Estimates for ideal, clean interfaces

Within ML-r2SCAN+rVV10, Pm-3m ScPt3(110) on P63/mmc Pt2Si3(0001) is found to have a work of separation of 4.1 J/m².